Rough figures, taken from calculations and perturbed at random

HfO2 in Pca21, F on O's site next to Si on Hf's site by approximate HSE06 → binding energy of the complex for (F_{O}–Si_{Hf}) (q = +1) formed from F_{O} (q = +1) + Si_{Hf} (q = 0) (positive = bound) 1.03 eV
4H-SiC, Ti_{Si}–O_{C} pair by approximate HSE06 → binding energy of the complex for Fermi energy at the valence band edge (positive = bound) 1.37 eV